Estimated by a model fitted to DFT

surrogate r²SCAN+rVV10 run on Fm-3m Co2FeAl(100) on R-3c LaCuO3(01-12) finished: ideal work of separation = 5.02 J/m^2
surrogate r²SCAN+rVV10 run on Pb (111) on Nb-terminated Nb2AlC (0001) (remark: this method has passed no lab check, and failed one on pairs that react) finished: ideal work of separation = 2.7 J/m^2
surrogate r²SCAN+rVV10 run on ZrO2 (11-1) [P21/c] covered by RuAl (100) [Pm-3m] (remark: this method failed a lab check: work of separation) finished: ideal work of separation = 2.16 J/m^2
surrogate r²SCAN+rVV10 run on AlF3 (10-11) [R-3c] covered by Ni2B (101) [I4/mcm] (remark: this method failed a lab check: work of separation) finished: ideal work of separation = 0.6 J/m^2
surrogate r²SCAN+rVV10 run on BiNbO4 (010) [Pnna] covered by InBi (102) [P4/nmm] (remark: this method failed a lab check: work of separation) finished: ideal work of separation = 0.51 J/m^2
surrogate r²SCAN+rVV10 run on P63/mmc WSe2(0001) on I4mm Pb2ZrTiO6(100) [perovskite (110)] finished: ideal work of separation = 0.35 J/m^2
surrogate r²SCAN+rVV10 run on SrF2 (110) [Fm-3m] covered by LaYO3 (100) [Pnma] finished: ideal work of separation = 0.98 J/m^2
surrogate r²SCAN+rVV10 run on I4/m Hf5Te4(100) on Pnma GeSe(001) (remark: this method failed a lab check: work of separation) finished: ideal work of separation = 1.07 J/m^2
surrogate r²SCAN+rVV10 run on NaInSe2 (10-14) [R-3m] covered by Ti2N (111) [P42/mnm] (remark: this method failed a lab check: work of separation) finished: ideal work of separation = 2.13 J/m^2
surrogate r²SCAN+rVV10 run on Im-3m Nb(110) on Pnma CaTiO3(010) (remark: this method failed a lab check: work of separation) finished: ideal work of separation = 2.51 J/m^2
surrogate r²SCAN+rVV10 run on TiN (100) [Fm-3m] covered by Ti2AlN (0001) [P63/mmc] finished: ideal work of separation = 3.23 J/m^2
surrogate r²SCAN+rVV10 run on ZrRu (100) [Pm-3m] covered by ScRh3 (100) [Pm-3m] finished: ideal work of separation = 5.37 J/m^2